Estimated by a model fitted to DFT

Within ML-r2SCAN+rVV10, RbLaO₂(101̄4) grown on La₂Zr₂O₇(110) is found to have a work of separation of 0.99 J/m². Within ML-r2SCAN+rVV10, Cr₃Si(110) grown on GaP(110) (remark: this method failed a lab check: work of separation) is found to have a work of separation of 3.61 J/m². Fm-3m HoTe(100) on I41/a ZrGeO4(001) was studied in ML-r2SCAN+rVV10 (remark: this method failed a lab check: work of separation), where its work of separation equals 1.09 J/m². Within ML-r2SCAN+rVV10, TiGe₂(010) grown on cubic C(111) (remark: this method failed a lab check: work of separation) is found to have a work of separation of 4.54 J/m². Within ML-r2SCAN+rVV10, I-42d CuInS2(101) on P41212 TeO2(110) is found to have a work of separation of 0.72 J/m². Within ML-r2SCAN+rVV10, Mo(100) grown on NbRu(110) is found to have a work of separation of 5.23 J/m². I4/mmm TiAl3(112) on Pm-3n Nb3Te(100) was studied in ML-r2SCAN+rVV10, where its work of separation equals 3.47 J/m². Within ML-r2SCAN+rVV10, Cr₃C₂(001) grown on AgCl(100) (remark: this method failed a lab check: work of separation) is found to have a work of separation of 1.64 J/m². NdAlO₃(112̄0) grown on Cu₂SnS₃(010) was studied in ML-r2SCAN+rVV10, where its work of separation equals 1.01 J/m². CuTe(001) grown on Nb₄AlC₃(0001) was studied in ML-r2SCAN+rVV10, where its work of separation equals 1.95 J/m². Within ML-r2SCAN+rVV10, ZrS₂(0001) grown on GaGeTe(0001) is found to have a work of separation of 0.26 J/m². Within ML-r2SCAN+rVV10, Pd(110) grown on CaCd₂Sb₂(0001) (remark: this method failed a lab check: work of separation) is found to have a work of separation of 2.68 J/m². I4/mcm Mo5Si3(110) on C2/m ZnV2O6(10-1) was studied in ML-r2SCAN+rVV10 (remark: this method failed a lab check: work of separation), where its work of separation equals 2.04 J/m². P3121 IrGe4(0001) on P4/mmm MnPd(110) was studied in ML-r2SCAN+rVV10, where its work of separation equals 2.66 J/m². P63/mmc Re(0001) on Fm-3m K2PtCl6(100) was studied in ML-r2SCAN+rVV10 (remark: this method failed a lab check: work of separation), where its work of separation equals 0.47 J/m². P63/mmc Mo2GaC(0001) on Pm-3m Sc3InN(100) was studied in ML-r2SCAN+rVV10, where its work of separation equals 3.55 J/m². Within ML-r2SCAN+rVV10, LiTl(110) grown on Fe₃C(110) is found to have a work of separation of 1.79 J/m². P63/mmc Sr(10-11) on Pnma BeAl2O4(100) was studied in ML-r2SCAN+rVV10 (remark: this method failed a lab check: work of separation), where its work of separation equals 2.06 J/m². Ti₂Se(110) grown on V₂O₅(001) was studied in ML-r2SCAN+rVV10 (remark: this method failed a lab check: work of separation), where its work of separation equals 4.13 J/m². Sr₃Sn₂O₇(100) grown on BaSrTi₂O₆(110) [perovskite (100)] was studied in ML-r2SCAN+rVV10, where its work of separation equals 2.98 J/m². Hf(0001) grown on Pt₃Si(111̄) was studied in ML-r2SCAN+rVV10, where its work of separation equals 5.39 J/m². P-3m1 Sb2Te(0001) on P6222 TaGe2(0001) was studied in ML-r2SCAN+rVV10, where its work of separation equals 1.13 J/m². Within ML-r2SCAN+rVV10, ScB₁₂(111) grown on PaN(111) is found to have a work of separation of 5.36 J/m². Within ML-r2SCAN+rVV10, CoSi₂(111) grown on Sc₂Se₃(001) (remark: this method failed a lab check: work of separation) is found to have a work of separation of 0.85 J/m².